Estimates for ideal, clean interfaces

| compound | theory | remark | interface separation energy [J m⁻²] |
|---|---|---|---|
| copper(II) sulfide (0001)/magnesium bromide (0001) junction | ML-estimated r2SCAN+rVV10 | this method failed a lab check: work of separation | 0.34 |
| TbZn(110)/iron(100) junction | ML-estimated r2SCAN+rVV10 | - | 3.25 |
| P4mm BaTiO3(100) on R-3m TlBiTe2(01-12) | ML-estimated r2SCAN+rVV10 | - | 0.39 |
| MgAu(111)/titanium monoboride (101) junction | ML-estimated r2SCAN+rVV10 | - | 3.23 |